Estimated by a model fitted to DFT

Crystal & Method & Ideal work of separation [J/m2] \\
\hline
Er(10$\bar{1}$1) on a DyH$_{2}$(110) substrate & surrogate r²SCAN+rVV10 & 1.77 \\
Pm-3m ZrRu(100) on Fm-3m VN(100) & surrogate r²SCAN+rVV10 & 3.46 \\
Ta$_{3}$B$_{2}$(110) on a bcc W(110) substrate & surrogate r²SCAN+rVV10 & 7.18 \\
Pm-3m HoHg(111) on Pm-3m TbZn(111) & surrogate r²SCAN+rVV10 & 2.89 \\